# Learned estimates of DFT results for possibly hypothetical materials

## Bi (0001) in contact with rock salt-structured NaF (110)
ML-r2SCAN+rVV10 results
remark: this method failed a lab check
work of interfacial separation per unit area: 0.2 J/m2

## Al₂GaIn₃Sb₆ (space group P4̄m2), Al interstitial migration, ion charge: 3, path: the easiest
ML-HSE06 on a learned potential's paths results
migration barrier: 0.8 eV